Rough figures, taken from calculations and perturbed at random.

The approximate r2SCAN (VASP, unrelaxed) number for the change in n-type Schottky barrier height of the Se dopant occupying Si site 1 in layer 4 of an amorphous Ti₀.₅₀(Si,Ge)0.50 contact to Si₀.₅Ge₀.₅ (2 Ge and 2 Si nearest neighbors, sample 14) is about -0.62 eV.
Property: (+1/0) donor level above the valence band; system: Si on Al's site next to Sr on La's site in rhombohedral LaAlO3 (R-3c); approximate PBE0 value: about 0.46 eV.
Our approximate r2SCAN+rVV10 with HSE06 band edges estimate of the valence band offset (NaHoS₂ relative to MgF₂) for a R-3m NaHoS₂(0001)/P4₂/mnm MgF₂(110) heterostructure (remark: 4f levels left out) is 7.79 eV.
The short answer is that the approximate HSE06 pairing energy (isolated defects minus complex) for (F_O–Y_Zr)⁺¹ formed from F_O⁺¹ + Y_Zr⁰ for F on O's site next to Y on Zr's site in monoclinic ZrO2 (P21/c) is 0.44 eV.
In the case of diffusion of the N_O-Vac_O complex in Al₂O₃ (aluminum oxide) (#12, θ-phase, q = +1), the two-dimensional migration barrier ΔE_m in the (1 0 0) plane (upper limit) from approximate r2SCAN is about 3.53 eV.
The value we adopt for the approximate r2SCAN+rVV10 with HSE06 band edges conduction band offset (ZnO relative to WS₂) of a P6₃mc ZnO(0001)A/P6₃/mmc WS₂(0001) heterostructure is 1.02 eV.
The approximate HSE06 number for the metastable (+1/0) donor level below the conduction band of a H interstitial defect complexed with a N-for-O substitution (Hᵢ–N_O) in InGaZnO₄ (IGZO) (#10, an ordered alloy) is 2.56 eV.
Using approximate HSE06, we find that the pairing energy (isolated defects minus complex) for neutral defects for a Ga vacancy defect complexed with a Sc-for-Ga substitution (Vac_Ga–Sc_Ga) in GaN (gallium nitride) (remark: Sc_Ga–v_Ga can rearrange into a lower defect) is about -0.13 eV.
According to approximate r2SCAN, the energy to transfer the dopant from the GaAs interior to the interface for interfacial Cu_i in GaAs/Ge(001) (0.78×10¹⁴ per cm²) (remark: another sort of site lies lower) equals about -0.3 eV.
[approximate HSE06] The three-dimensional migration energy for Arᵢ diffusion in Sc₂O₃ (scandia) (#206, bixbyite, q = 0) is 2.2 eV.
We report the approximate HSE06 with spin–orbit coupling conduction band offset (Al₀.₆₂₅Ga₀.₃₇₅As relative to GaP₀.₇₅Sb₀.₂₅) for the GaP₁₋ₓSbₓ (x = 0.25)/AlₓGa₁₋ₓAs (x = 0.625) interface on a (001) Al₀.₆₂₅Ga₀.₃₇₅As substrate as about 0.16 eV.
This section concerns the interface between Ge and the Si(111) substrate, whose conduction band offset (Ge relative to Si) in approximate HSE06 is about 0.3 eV.
